Surrogate-model predictions

Q: What does ML-hybrid DFT (HSE06) give for Sb on Hf's site next to Zn on Zr's site in HfZrO4 [Pc] (an ordered alloy) (remark: shallow levels aren't counted)?
A: The (2+/+) double donor level above the valence band is 0.43 eV.

Task: estimate the surrogate hybrid DFT (HSE06) result for a defect pair of a Zn-on-Al substitution and a P-on-N substitution in aluminum nitride.
Answer: association energy for P_N^{2+} + Zn_Al^{+} ⇌ (P_N-Zn_Al)^{3+} (positive means attraction) 2.72 eV

Task: estimate the surrogate DFT (r2SCAN) result for C migration by the vacancy mechanism in GaAs [F-43m] (zinc-blende, on Ga's site, paired with a vacancy of Ga, charge -2).
Answer: migration barrier 2.69 eV

Q: What does ML-hybrid DFT (HSE06) give for a defect pair of an O-on-N substitution and a Nb-on-Si substitution in beta-silicon nitride (remark: shallow levels aren't counted)?
A: The (2+/+) double donor level below the conduction band is 3.61 eV.

Task: estimate the ML-hybrid DFT (HSE06) result for a defect pair of a Li interstitial defect and As on a lattice site in germanium.
Answer: association energy for As_Ge^{+} + Li_i^{+} + 2 e⁻ ⇌ (As_Ge-Li_i)^{0} (positive means attraction) 0.05 eV

Task: estimate the surrogate hybrid DFT (HSE06) result for a defect pair of a Cu interstitial defect and a Mn-on-Si substitution in 4H-silicon carbide.
Answer: association energy for Mn_Si^{+} + Cu_i^{+} ⇌ (Mn_Si-Cu_i)^{2+} (positive means attraction) 0.12 eV

Task: estimate the ML-estimated hybrid DFT (HSE06) result for a defect pair of a K interstitial defect and a Na-on-Hf substitution in polar orthorhombic hafnium oxide [Pca2_1, #29] (remark: shallow levels aren't counted).
Answer: (0/2−) transition level above the valence band 1.39 eV

Task: estimate the ML-hybrid DFT (HSE06) result for a defect pair of a Li interstitial defect and an O-on-Zn antisite defect in zinc oxide.
Answer: association energy for O_Zn^{2-} + Li_i^{+} ⇌ (O_Zn-Li_i)^{-} (positive means attraction) 2.44 eV

Task: estimate the surrogate hybrid DFT (HSE06) result for Pd on Si's site next to interstitial Cr in diamond cubic Si [Fd-3m].
Answer: association energy for Pd_Si^{-} + Cr_i^{+} ⇌ (Pd_Si-Cr_i)^{0} (positive means attraction) 1.36 eV

Task: estimate the ML-hybrid DFT (HSE06) result for a defect pair of a Be interstitial defect and a S-on-O substitution in corundum (alumina).
Answer: association energy for S_O^{0} + Be_i^{2+} ⇌ (S_O-Be_i)^{2+} (positive means attraction) 0.35 eV

Q: What does ML-hybrid DFT (HSE06) give for a defect pair of a H interstitial defect and a Cl interstitial defect in rutile tin dioxide?
A: The association energy for Cl_i^{+} + H_i^{+} ⇌ (Cl_i-H_i)^{2+} (positive means attraction) is -0.04 eV.

Q: What does ML-estimated hybrid DFT (HSE06) give for a defect pair of a Mn interstitial defect and a Hf-on-Ga substitution in gallium nitride?
A: The association energy for neutral pair from neutral constituents (positive means attraction) is 0.34 eV.

Task: estimate the estimated hybrid DFT (HSE06) result for a defect pair of a Ti-on-Ga substitution and a Mo-on-Ga substitution in β-gallium oxide (remark: shallow levels aren't counted).
Answer: (4+/3+) transition level above the valence band 1.04 eV

Q: What does surrogate hybrid DFT (HSE06) give for a defect pair of a Cu interstitial defect and a Be-on-In substitution in bixbyite indium oxide [Ia-3, #206]?
A: The association energy for Be_In^{0} + Cu_i^{2+} ⇌ (Be_In-Cu_i)^{2+} (positive means attraction) is 1.68 eV.

Q: What does ML-hybrid DFT (HSE06) give for a defect pair of a Sn-on-Zr substitution and a C-on-O substitution in monoclinic zirconia [P2_1/c, #14]?
A: The association energy for C_O^{6+} + Sn_Zr^{0} ⇌ (C_O-Sn_Zr)^{6+} (positive means attraction) is 0.07 eV.

Q: What does ML-estimated hybrid DFT (HSE06) give for a defect pair of the Si self-interstitial and a Be-on-Si substitution in zircon (ZrSiO4)?
A: The association energy for Be_Si^{2-} + Si_i^{0} ⇌ (Be_Si-Si_i)^{2-} (positive means attraction) is 1.1 eV.